Estimates, from a fitted model

# ML-estimated electronic permittivity
Rb2CaV2O7, 3.1
CdF, 4.3
Co0.25Mg0.75TiO3, 4.3
CsSr2BrN2, 4.2
Be2Tc3F16, 2.3
NF, 2.0
Nd2MnCoO6, 5.6
Na3BiO3, 3.6
Sr2Te2CuCl2, 5.9
Br2Eu, 3.3
K0.9Na0.1F, 1.8
BaGa2Fe2SiO9, 3.6
Nd2P2PbS9, 6.1
Al0.64In0.1235Ga0.0065B0.23N, 4.4
AsPS3, 5.8
Nd3YCoS7, 7.1
Ca3Zr3TeO11, 4.1
CaFe(GeO3)2, 3.4
Cu4MnF10, 2.6
Eu2CdO4, 4.4
Tb6Zr6Nd4O27, 4.2
Te0.98O0.02, 25
YAgSe2, 7.2
AgBr0.1I0.9, 4.7